Estimates, from a fitted model

# ML-estimated elastic constant C11 [GPa]; ML-estimated volume per atom [Å^3]; ML-estimated energy of formation [eV/atom]
CuNiF4 135 11.1 -2.1
V10Ge3B6Mo21 428 13.3 -0.34
Tb3Mg2Ta3Se14 84 24 -1.4
TaNbV 260 16.8 -0.06
IrNi12 288 11.2 -0.01
NiClF 114 15.6 -1.6
V3C 382 11.2 -0.41
Sb2InAs3 73 26 -0.07
Nd7Sn6AsO25 276 13.2 -2.9
Eu3Si2 80 29 -0.68
LaCo4Sb12 183 23 -0.28
ZnMoCl6 29.6 24 -1.2
Fe0.72Ni3.28 247 11.1 -0.08
NaBr0.8N0.2O3 51 14.9 -0.72
Rh2TiSi 311 13.6 -1.0
CaCr2Ge10 160 17.8 -0.12
Te0.98Se0.02 33.4 34 -0.02
Ta3Ge 329 17.1 -0.24
EuMg2Si2As2O12 195 11.9 -2.7
AgYO2 175 16.4 -2.5
hexagonal F2 (P63/mmc, #194) 6.7 15.1 -0.22
Re0.6B0.4 629 10.9 -0.27
BaNi(TbO3)2 215 13.3 -2.9